Machine-learning estimates, not calculations

α-Al2O3, O interstitial beside C substituting for O by ML-estimated HSE06 (remark: shallow levels aren't counted) → transition level below conduction band (+1/0) 4.84 eV
monoclinic HfO2 in P21/c, Ba_Hf-La_Hf pair by ML-estimated HSE06 (remark: shallow levels aren't counted) → energy of the +1/0 transition below the conduction band bottom 5.21 eV
4H-SiC in P6$_3$mc, Cu interstitial defect neighboring a vanadium interstitial defect by ML-HSE06 (remark: shallow levels aren't counted) → (+3/+4) CTL below the CBM 3.04 eV
anatase TiO2 in I41/amd, one Cu atom in an interstitial position directly beside the H_i defect by ML-predicted HSE06 (remark: shallow levels aren't counted) → transition level below conduction band (+3/+2) 1.74 eV
tetragonal GeO2, W on the Ge sublattice and Mo at a site normally held by Ge side by side by ML-estimated HSE06 (remark: shallow levels aren't counted) → transition level below conduction band (+2/+1) 1.1 eV
wurtzite AlN, Fe_Al-Mg_Al complex by surrogate HSE06 (remark: shallow levels aren't counted) → transition level below conduction band (+1/0) 5.43 eV
C-type Y2O3, N substituting for O next to N in place of one O atom by ML-HSE06 (remark: shallow levels aren't counted) → transition level below conduction band (+2/+1) 3.27 eV
bulk 2H-WS2, Li on W's site next to Mg on W's site by ML-HSE06 (remark: shallow levels aren't counted) → charge transition level (0/-1) below the conduction band minimum 1.33 eV
β-Ga2O3, Lu_Ga substitution paired with niobium in place of one gallium atom by ML-predicted HSE06 (remark: shallow levels aren't counted) → transition level below conduction band (+1/0) 0.62 eV
tetragonal SrTiO3, complex of an extra, interstitial C atom and a N interstitial by surrogate HSE06 (remark: shallow levels aren't counted) → ε(+5/+3) measured down from the conduction band edge 1.7 eV
wurtzite ZnO, Sc replacing a Zn atom next to a H atom at an interstitial site by ML-predicted HSE06 (remark: shallow levels aren't counted) → CBM-referenced depth of ε(+2/0) 0.03 eV
bixbyite In2O3 in Ia-3, oxygen replacing an indium atom next to titanium on the indium site by ML-predicted HSE06 (remark: shallow levels aren't counted) → transition level below conduction band (+1/0) 0.69 eV
cubic GaSb, nearest-neighbor pair of Mn substituting for Ga and Ga substituting for Sb by estimated HSE06 (remark: shallow levels aren't counted) → depth of the 0/-1 level below the CBM 0.6 eV
zinc-blende InP, In vacancy and a single F atom replacing P on neighbouring sites by estimated HSE06 (remark: shallow levels aren't counted) → CBM-referenced depth of ε(0/-1) 0.7 eV
hexagonal La2O3, C on La's site next to a vacancy of O by surrogate HSE06 (remark: shallow levels aren't counted) → -5/-6 level below the conduction band minimum 0.17 eV
wurtzite BeO in P63mc, chlorine substituting for oxygen next to indium at a beryllium site by ML-predicted HSE06 (remark: shallow levels aren't counted) → transition level below conduction band (-1/-2) 0.82 eV
zinc-blende ZnTe, H interstitial beside In substituting for Zn by estimated HSE06 (remark: shallow levels aren't counted) → +2/0 level below the conduction band minimum 1.56 eV
monoclinic ZrO2, F on the O site paired with a Cl_i interstitial by surrogate HSE06 (remark: shallow levels aren't counted) → transition level below conduction band (+2/+1) 3.05 eV